Task: estimate the ML-r2SCAN+rVV10 result for Ba$_{2}$AgO (Cmcm, #63).
Answer: product of electrical resistivity ρ and carrier mean free path λ 27.7 ×10⁻¹⁶ Ω m²

Q: What does ML-r2SCAN give for La$_{3}$HfZr$_{4}$N$_{8}$ (R$\bar{3}$m, #166)?
A: The product of electrical resistivity ρ and carrier mean free path λ is 13.9 ×10⁻¹⁶ Ω m².

Q: What does ML-r2SCAN give for Nd$_{2}$Rh$_{2}$Ge$_{2}$N (C2/m, #12)?
A: The product of electrical resistivity ρ and carrier mean free path λ is 19.6 ×10⁻¹⁶ Ω m².

Task: estimate the ML-r2SCAN result for VGa2Al (I-4m2).
Answer: product of electrical resistivity ρ and carrier mean free path λ 81 ×10⁻¹⁶ Ω m²

Task: estimate the ML-r2SCAN result for YPd$_{2}$Cu$_{9}$ (R$\bar{3}$m, #166).
Answer: product of electrical resistivity ρ and carrier mean free path λ 13.2 ×10⁻¹⁶ Ω m²

Task: estimate the ML-r2SCAN result for Zn$_{40}$Fe$_{2}$Ag$_{3}$Au$_{10}$ (I$\bar{4}$2m, #121).
Answer: product of electrical resistivity ρ and carrier mean free path λ 19.5 ×10⁻¹⁶ Ω m²

Task: estimate the ML-r2SCAN result for FeNi$_{3}$Al$_{4}$ (P4/mmm, #123).
Answer: product of electrical resistivity ρ and carrier mean free path λ 12.5 ×10⁻¹⁶ Ω m²

Task: estimate the ML-r2SCAN result for Ti$_{5}$InTe$_{2}$ (I4/mcm, #140).
Answer: product of electrical resistivity ρ and carrier mean free path λ 25.3 ×10⁻¹⁶ Ω m²

Q: What does ML-r2SCAN give for Mg$_{3}$Ag$_{3}$AuGa$_{2}$ (P$\bar{6}$2m, #189)?
A: The product of electrical resistivity ρ and carrier mean free path λ is 14.6 ×10⁻¹⁶ Ω m².

Task: estimate the ML-r2SCAN result for Mg$_{3}$Ag$_{4}$Sn (P4/mmm, #123).
Answer: product of electrical resistivity ρ and carrier mean free path λ 13.6 ×10⁻¹⁶ Ω m²

Q: What does ML-r2SCAN give for Ba$_{2}$Zr$_{4}$Zn$_{2}$Co$_{12}$N$_{7}$ (P4/mmm, #123)?
A: The product of electrical resistivity ρ and carrier mean free path λ is 38.6 ×10⁻¹⁶ Ω m².

Q: What does ML-r2SCAN give for BaMgGeSi (I41/amd)?
A: The product of electrical resistivity ρ and carrier mean free path λ is 62.0 ×10⁻¹⁶ Ω m².

Q: What does ML-r2SCAN give for Zr$_{2}$CaPtN (P4/mmm, #123)?
A: The product of electrical resistivity ρ and carrier mean free path λ is 16.1 ×10⁻¹⁶ Ω m².

Task: estimate the ML-r2SCAN+rVV10 result for Ba2Sc7Ga3S6 (C2/m).
Answer: product of electrical resistivity ρ and carrier mean free path λ 39.4 ×10⁻¹⁶ Ω m²

Q: What does ML-r2SCAN give for SrNbAgAu (R3m, #160)?
A: The product of electrical resistivity ρ and carrier mean free path λ is 20.6 ×10⁻¹⁶ Ω m².

Task: estimate the ML-r2SCAN result for Ag$_{37}$Bi$_{2}$ (P$\bar{3}$, #147).
Answer: product of electrical resistivity ρ and carrier mean free path λ 17.6 ×10⁻¹⁶ Ω m²

Task: estimate the ML-r2SCAN result for ThIrSb3 (Pbcm).
Answer: product of electrical resistivity ρ and carrier mean free path λ 30.7 ×10⁻¹⁶ Ω m²

Task: estimate the ML-r2SCAN result for Pd$_{2}$Rh$_{5}$GaB$_{2}$ (P4/mbm, #127).
Answer: product of electrical resistivity ρ and carrier mean free path λ 11.2 ×10⁻¹⁶ Ω m²

Q: What does ML-r2SCAN give for LaZn$_{5}$Pt$_{2}$ (Immm, #71)?
A: The product of electrical resistivity ρ and carrier mean free path λ is 13.0 ×10⁻¹⁶ Ω m².

Q: What does ML-r2SCAN give for Sc$_{2}$WRh$_{5}$Li$_{2}$ (P4/mbm, #127)?
A: The product of electrical resistivity ρ and carrier mean free path λ is 19.0 ×10⁻¹⁶ Ω m².

Q: What does ML-r2SCAN give for Mn$_{14}$Ni$_{21}$As$_{8}$ (Im$\bar{3}$, #204)?
A: The product of electrical resistivity ρ and carrier mean free path λ is 26.1 ×10⁻¹⁶ Ω m².

Task: estimate the ML-r2SCAN result for Mg$_{2}$Rh$_{4}$Ga$_{3}$ (P$\bar{3}$m1, #164).
Answer: product of electrical resistivity ρ and carrier mean free path λ 18.6 ×10⁻¹⁶ Ω m²

Q: What does ML-r2SCAN give for Y$_{2}$Au$_{17}$N$_{2}$ (P1, #1)?
A: The product of electrical resistivity ρ and carrier mean free path λ is 24.2 ×10⁻¹⁶ Ω m².

Q: What does ML-r2SCAN give for Al$_{3}$Fe$_{8}$Si$_{7}$Ni$_{26}$ (R3m, #160)?
A: The product of electrical resistivity ρ and carrier mean free path λ is 17.7 ×10⁻¹⁶ Ω m².

Task: estimate the ML-r2SCAN result for InCo$_{3}$ (Pm$\bar{3}$m, #221).
Answer: product of electrical resistivity ρ and carrier mean free path λ 9.1 ×10⁻¹⁶ Ω m²

Task: estimate the ML-r2SCAN result for Cu$_{5}$Ag$_{2}$Au$_{2}$ (P$\bar{1}$, #2).
Answer: product of electrical resistivity ρ and carrier mean free path λ 9.8 ×10⁻¹⁶ Ω m²

Q: What does ML-r2SCAN give for Ni$_{3}$RhPt (P$\bar{1}$, #2)?
A: The product of electrical resistivity ρ and carrier mean free path λ is 9.2 ×10⁻¹⁶ Ω m².

Q: What does ML-r2SCAN give for Sc$_{8}$Zn$_{2}$Sn (C2/m, #12)?
A: The product of electrical resistivity ρ and carrier mean free path λ is 39.0 ×10⁻¹⁶ Ω m².

Q: What does ML-r2SCAN give for V$_{6}$W$_{2}$Al (C2/m, #12)?
A: The product of electrical resistivity ρ and carrier mean free path λ is 14.2 ×10⁻¹⁶ Ω m².

Q: What does ML-r2SCAN give for Cu$_{5}$Ni$_{6}$Mo$_{5}$Pd$_{4}$ (P3, #143)?
A: The product of electrical resistivity ρ and carrier mean free path λ is 18.9 ×10⁻¹⁶ Ω m².

Q: What does ML-r2SCAN give for TiRu$_{2}$Pt$_{9}$ (P4/mmm, #123)?
A: The product of electrical resistivity ρ and carrier mean free path λ is 10.7 ×10⁻¹⁶ Ω m².

Q: What does ML-r2SCAN give for Sc$_{3}$Zn$_{2}$Sn$_{4}$ (C2/m, #12)?
A: The product of electrical resistivity ρ and carrier mean free path λ is 28.4 ×10⁻¹⁶ Ω m².